Ag3Sc3ZrS8 (R-3m) by ML-r2SCAN shifted to the HSE06 gap -> estimated onset–gap separation (E_onset − E_gap) 0.31 eV
Sr2P6Se4S (P-4m2) by ML-r2SCAN+rVV10 shifted to the HSE06 gap -> estimated onset–gap separation (E_onset − E_gap) 0.34 eV
MnMoTeO6 (C2/c) by ML-r2SCAN+U shifted to the HSE06 gap -> estimated onset–gap separation (E_onset − E_gap) 0.13 eV
KLiZrOS2 (P21/m) by ML-r2SCAN shifted to the HSE06 gap -> estimated onset–gap separation (E_onset − E_gap) 0.22 eV